Surrogate-model predictions for real and hypothetical materials

Within ML-HSE06 + spin-orbit coupling, the InₓGa₁₋ₓAs (x = 0.25)/GaAs₁₋ₓPₓ (x = 0.4375) heterojunction, coherently strained to (001)-oriented Si₀.₅Ge₀.₅ (remark: this method failed a lab check) is found to have a valence band offset of In₀.₂₅Ga₀.₇₅As with respect to GaAs₀.₅₆₂₅P₀.₄₃₇₅ of 0.4 eV.
the Cd₀.₆₂₅Mg₀.₃₇₅S₀.₅₆₂₅Te₀.₄₃₇₅/ZnS₁₋ₓSeₓ (x = 0.625) heterojunction, coherently strained to (001)-oriented InP was studied in ML-HSE06 + spin-orbit coupling (remark: this method failed a lab check), where its valence band offset of Cd₀.₆₂₅Mg₀.₃₇₅S₀.₅₆₂₅Te₀.₄₃₇₅ with respect to ZnS₀.₃₇₅Se₀.₆₂₅ equals 0.3 eV.